Task: estimate the ML-r2SCAN+rVV10 with HSE06 band edges result for Os (0001) on a ZrO2 (100) (polar orthorhombic hafnia structure) substrate.
Answer: electron barrier 2.0 eV

Q: What does ML-r2SCAN+rVV10 with HSE06 band edges give for CoAl (110) on a GaN (10−10) (wurtzite type) substrate?
A: The electron barrier is 1.3 eV.

Task: estimate the ML-r2SCAN+rVV10 with HSE06 band edges result for Au (111) on a ThO2 (110) (fluorite type) substrate.
Answer: electron barrier 4.3 eV

Task: estimate the ML-r2SCAN+rVV10 with HSE06 band edges result for Os (0001) on a LiCl (001) (rock salt type) substrate.
Answer: electron barrier 4.3 eV

Q: What does ML-r2SCAN+rVV10 with HSE06 band edges give for Pt (001) on a Li3PO4 (110) (lithiophosphate type) substrate?
A: The electron barrier is 5.2 eV.

Q: What does ML-r2SCAN+rVV10 with HSE06 band edges give for Pt3Sn (111) on a LaScO3 (100) (orthorhombic perovskite type) substrate?
A: The electron barrier is 3.0 eV.

Q: What does ML-r2SCAN+rVV10 with HSE06 band edges give for Ir(001) on MgSiN2(010) (β-NaFeO2 structure)?
A: The electron barrier is 3.3 eV.

Task: estimate the ML-r2SCAN+rVV10 with HSE06 band edges result for CuPd (110) on a LiNbO3 (11−20) (lithium niobate type) substrate.
Answer: electron barrier 1.1 eV

Task: estimate the ML-r2SCAN+rVV10 with HSE06 band edges result for K (110) on a MgO (001) (rock salt type) substrate.
Answer: electron barrier 2.4 eV

Q: What does ML-r2SCAN+rVV10 with HSE06 band edges give for CuAu (101) on a LiNbO3 (11−20) (lithium niobate type) substrate?
A: The electron barrier is 1.0 eV.

Task: estimate the ML-r2SCAN+rVV10 with HSE06 band edges result for Fe(110) on KMgF3(110) (cubic perovskite structure).
Answer: electron barrier 3.2 eV

Task: estimate the ML-r2SCAN+rVV10 with HSE06 band edges result for AgMg (110) on a Li-terminated LiAlO2 (101) (γ-LiAlO2 type) substrate.
Answer: electron barrier 2.0 eV

Q: What does ML-r2SCAN+rVV10 with HSE06 band edges give for Zr (0001) on an InTaO4 (−111) (wolframite type) substrate?
A: The electron barrier is 1.2 eV.

Q: What does ML-r2SCAN+rVV10 with HSE06 band edges give for Ni (001) on a LaOBr (001) (matlockite type) substrate?
A: The electron barrier is 1.4 eV.

Q: What does ML-r2SCAN+rVV10 with HSE06 band edges give for Cu3Au (111) on a BaF2 (111) (fluorite type) substrate?
A: The electron barrier is 3.7 eV.

Q: What does ML-r2SCAN+rVV10 with HSE06 band edges give for Bi (0001) on a LiTaO3 (10−10) (lithium niobate type) substrate?
A: The electron barrier is 1.6 eV.